Compound & Symmetry & System & Functional & Remark & Result \\
\hline
monoclinic Zr$_{2}$PdGe & P2$_{1}$/m & (30$\bar{1}$) surface & ML-r2SCAN+rVV10 & - & surface energy 1.82 J/m² \\
Ca2V2O7 & C2/m & interstitial Li & ML-HSE06 & further charges may be stable & transition level above valence band (+1/0) 3.62 eV \\